K0.5Na0.5TaO3/CaSnO3 on GdScO3(001)
functional: an ML model of a dielectric-dependent hybrid+SOC
remark: this method failed a lab check
valence band offset ΔE_v (positive if lower in CaSnO3): 0.58 eV

BaSnO3/KTaO3 interface on a (001) KTaO3 substrate
functional: an ML model of a dielectric-dependent hybrid+SOC
remark: this method failed a lab check
valence band offset ΔE_v (positive if lower in KTaO3): -0.29 eV

Y0.5Bi0.5GaO3/BaZr0.25Ti0.75O3 interface on a (001) PrScO3 substrate
functional: an ML model of a dielectric-dependent hybrid+SOC
remark: this method failed a lab check
valence band offset ΔE_v (positive if lower in BaZr0.25Ti0.75O3): 0.79 eV

Sr0.5Pb0.5Zr0.25Ge0.75O3/BaZrO3 interface on a (001) Ba0.5Sr0.5HfO3 substrate
functional: an ML model of a dielectric-dependent hybrid+SOC
remark: this method failed a lab check
valence band offset ΔE_v (positive if lower in BaZrO3): 0.94 eV

β-Al1.25In0.25Ga0.5O3/β-Al0.5In0.25Ga1.25O3 interface on a (001) β-Al0.75Ga1.25O3 substrate
functional: an ML model of a dielectric-dependent hybrid+SOC
remark: this method failed a lab check
valence band offset ΔE_v (positive if lower in β-Al0.5In0.25Ga1.25O3): -0.28 eV

Ba0.5Sr0.5TiO3/Ca0.5Pb0.5ZrO3 interface on a (001) PrScO3 substrate
functional: an ML model of a dielectric-dependent hybrid+SOC
remark: this method failed a lab check
valence band offset ΔE_v (positive if lower in Ca0.5Pb0.5ZrO3): -0.72 eV

PbHfO3/KNbO3 on SrTiO3(001)
functional: an ML model of a dielectric-dependent hybrid+SOC
remark: this method failed a lab check
valence band offset ΔE_v (positive if lower in KNbO3): 0.93 eV

PbHf0.25Ti0.75O3/KTa0.5Sb0.5O3 on SrZrO3(001)
functional: an ML model of a dielectric-dependent hybrid+SOC
remark: this method failed a lab check
valence band offset ΔE_v (positive if lower in KTa0.5Sb0.5O3): 1.14 eV

BaZrO3/CaHf0.5Sn0.5O3 on SrTiO3(001)
functional: an ML model of a dielectric-dependent hybrid+SOC
remark: this method failed a lab check
valence band offset ΔE_v (positive if lower in CaHf0.5Sn0.5O3): 0.35 eV

SrSn0.75Ge0.25O3/K0.5Na0.5NbO3 interface on a (001) BiInO3 substrate
functional: an ML model of a dielectric-dependent hybrid+SOC
remark: this method failed a lab check
valence band offset ΔE_v (positive if lower in K0.5Na0.5NbO3): -0.53 eV

β-Al0.75In0.25GaO3/β-Al0.5In0.5GaO3 interface on a (−201) β-Al1.25Ga0.75O3 substrate
functional: an ML model of a dielectric-dependent hybrid+SOC
remark: this method failed a lab check
valence band offset ΔE_v (positive if lower in β-Al0.5In0.5GaO3): -0.38 eV

K0.5Ag0.5TaO3/La0.5Bi0.5Al0.25Sc0.75O3 interface on a (001) AgNbO3 substrate
functional: an ML model of a dielectric-dependent hybrid+SOC
remark: this method failed a lab check
valence band offset ΔE_v (positive if lower in La0.5Bi0.5Al0.25Sc0.75O3): -0.70 eV

β-Al0.5In0.25Ga1.25O3/β-(Al0.75Ga0.25)2O3 interface on a (001) β-Ga2O3 substrate
functional: an ML model of a dielectric-dependent hybrid+SOC
remark: this method failed a lab check
valence band offset ΔE_v (positive if lower in β-Al1.5Ga0.5O3): 0.34 eV

K0.5Ag0.5NbO3/BaSn0.5Ge0.5O3 interface on a (001) LaGaO3 substrate
functional: an ML model of a dielectric-dependent hybrid+SOC
remark: this method failed a lab check
valence band offset ΔE_v (positive if lower in BaSn0.5Ge0.5O3): 0.59 eV

K0.5Na0.5SbO3/Ba0.5Sr0.5GeO3 interface on a (001) SrTiO3 substrate
functional: an ML model of a dielectric-dependent hybrid+SOC
remark: this method failed a lab check
valence band offset ΔE_v (positive if lower in Ba0.5Sr0.5GeO3): -0.96 eV

Ba0.5Ca0.5SnO3/BiInO3 interface on a (001) PbSnO3 substrate
functional: an ML model of a dielectric-dependent hybrid+SOC
remark: this method failed a lab check
valence band offset ΔE_v (positive if lower in BiInO3): -1.44 eV

PbZr0.5Hf0.5O3/KTa0.75Nb0.25O3 interface on a (001) La0.5Bi0.5ScO3 substrate
functional: an ML model of a dielectric-dependent hybrid+SOC
remark: this method failed a lab check
valence band offset ΔE_v (positive if lower in KTa0.75Nb0.25O3): 0.81 eV

CaSnO3/Ba0.5Sr0.5TiO3 interface on a (001) Ba0.5Sr0.5Sn0.5Ge0.5O3 substrate
functional: an ML model of a dielectric-dependent hybrid+SOC
remark: this method failed a lab check
valence band offset ΔE_v (positive if lower in Ba0.5Sr0.5TiO3): -1.07 eV

AgTaO3/Sr0.5Pb0.5TiO3 interface on a (001) SrTiO3 substrate
functional: an ML model of a dielectric-dependent hybrid+SOC
remark: this method failed a lab check
valence band offset ΔE_v (positive if lower in Sr0.5Pb0.5TiO3): -0.52 eV

β-(Al0.375Ga0.625)2O3/β-(Al0.75Ga0.25)2O3 interface on a (010) β-Al0.5Ga1.5O3 substrate
functional: an ML model of a dielectric-dependent hybrid+SOC
remark: this method failed a lab check
valence band offset ΔE_v (positive if lower in β-Al1.5Ga0.5O3): 0.15 eV

β-Al0.75In0.25GaO3/β-(Al0.625Ga0.375)2O3 interface on a (−201) β-Ga2O3 substrate
functional: an ML model of a dielectric-dependent hybrid+SOC
remark: this method failed a lab check
valence band offset ΔE_v (positive if lower in β-Al1.25Ga0.75O3): 0.34 eV

SrHfO3/NaTa0.5Sb0.5O3 interface on a (001) BiInO3 substrate
functional: an ML model of a dielectric-dependent hybrid+SOC
remark: this method failed a lab check
valence band offset ΔE_v (positive if lower in NaTa0.5Sb0.5O3): -0.14 eV

SrZrO3/K0.5Ag0.5Ta0.25Nb0.75O3 interface on a (001) PrScO3 substrate
functional: an ML model of a dielectric-dependent hybrid+SOC
remark: this method failed a lab check
valence band offset ΔE_v (positive if lower in K0.5Ag0.5Ta0.25Nb0.75O3): -0.81 eV

β-(Al0.25Ga0.75)2O3/β-Al0.5In0.25Ga1.25O3 interface on a (010) β-Al0.75Ga1.25O3 substrate
functional: an ML model of a dielectric-dependent hybrid+SOC
remark: this method failed a lab check
valence band offset ΔE_v (positive if lower in β-Al0.5In0.25Ga1.25O3): -0.07 eV